Estimated by a model fitted to DFT

Formula & Space group & System & Theory & Remark & Result \\
\hline
α-quartz GeO$_2$ & - & I$_{\mathrm{O}}$-Ga$_{\mathrm{Ge}}$ associate & ML-estimated HSE06 & shallow levels aren't counted & E(3+/2+) - E$_{VBM}$ 0.67 eV \\
anatase TiO$_2$ & I4$_1$/amd, #141 & H$_{\mathrm{i}}$-Cr$_{\mathrm{i}}$ associate & surrogate HSE06 & shallow levels aren't counted & E$_{CBM}$ - E(7+/5+) 2.62 eV \\
ZB GaAs & - & Si$_{\mathrm{Ga}}$-F$_{\mathrm{As}}$ associate & ML-estimated HSE06 & - & binding energy E$_b$ (energy cost of separating the pair) for neutral pair from neutral constituents 0.77 eV \\
Si-I & - & Mn$_{\mathrm{i}}$-Mn$_{\mathrm{i}}$ associate & estimated HSE06 & shallow levels aren't counted & E(+/0) - E$_{VBM}$ 0.87 eV \\
bixbyite Y$_2$O$_3$ & - & interstitial As diffusion, q=+1 & ML-predicted HSE06 & - & migration barrier 1.1 eV \\
baddeleyite (ZrO$_2$) & - & Fe$_{\mathrm{Zr}}$-Al$_{\mathrm{Zr}}$ associate & ML-HSE06 & - & binding energy E$_b$ (energy cost of separating the pair) for Fermi energy at the conduction band edge -0.13 eV \\
wurtzite GaN & - & P$_{\mathrm{Ga}}$-Hf$_{\mathrm{Ga}}$ associate & ML-HSE06 & - & binding energy E$_b$ (energy cost of separating the pair) for Fermi energy at mid-gap -0.76 eV \\
monoclinic HfO2 & P21/c & Lu on Hf's site next to interstitial O & estimated HSE06 & - & binding energy E$_b$ (energy cost of separating the pair) for Lu$_{\mathrm{Hf}}^{-}$ + O$_{\mathrm{i}}^{2+}$ ⇌ (Lu$_{\mathrm{Hf}}$-O$_{\mathrm{i}}$)$^{+}$ 0.91 eV \\
bixbyite In$_2$O$_3$ & - & O-vacancy-assisted migration of O-site Se, q=+2 & estimated r2SCAN & - & migration barrier 2.28 eV \\
4H-SiC & P63mc & N on C's site next to Sb on Si's site & surrogate HSE06 & - & binding energy E$_b$ (energy cost of separating the pair) for N$_{\mathrm{C}}^{+}$ + Sb$_{\mathrm{Si}}^{+}$ + e⁻ ⇌ (N$_{\mathrm{C}}$-Sb$_{\mathrm{Si}}$)$^{+}$ 0.27 eV \\
diamond-cubic C & - & interstitial As diffusion, q=+3 & ML-predicted HSE06 & - & migration barrier 3.95 eV \\
α-quartz SiO$_2$ & - & Cu$_{\mathrm{i}}$-Zn$_{\mathrm{Si}}$ associate & estimated HSE06 & - & binding energy E$_b$ (energy cost of separating the pair) for neutral pair from neutral constituents 7.43 eV \\